{"formula": "CoInGe₃", "sg": "C2/m, no. 12", "xc": "ML-r²SCAN", "average interband ε₂ between 800 and 2500 nm": 36}
{"formula": "K4Ca6Si6Ni4Mo6Pd9", "sg": "C2/m", "xc": "ML-r²SCAN", "average interband ε₂ between 800 and 2500 nm": 22}
{"formula": "La₃V₂Fe₃Ag₁₅Pd₂", "sg": "P4/m, no. 83", "xc": "ML-r²SCAN", "average interband ε₂ between 800 and 2500 nm": 44}
{"formula": "Ta₃Nb₃Se₂S₄", "sg": "Imm2, no. 44", "xc": "ML-r²SCAN", "average interband ε₂ between 800 and 2500 nm": 20}